Machine-learning estimates, not calculations

InGaZnO₄ (No. 10), (Mn_{In}–W_{Ga}) defect complex, atomically ordered alloy
functional: estimated HSE06 hybrid DFT
binding energy Eb for (Mn_{In}–W_{Ga})²⁺ from Mn_{In}⁰ + W_{Ga}²⁺ (positive = bound): 0.13 eV